| formula | symmetry | system | method | formation energy E_f [eV] |
|---|---|---|---|---|
| Ca2Ag6In | P-3m1 | neutral Ca vacancy defect, calcium chemical potential at its upper limit | ML-r²SCAN | 2.30 |